{"compound": "CaCl2HNa", "space_group": "P4/nmm", "method": "ML-r2SCAN+SOC", "spin-orbit-induced spin splitting in the conduction band [meV]": 0.0}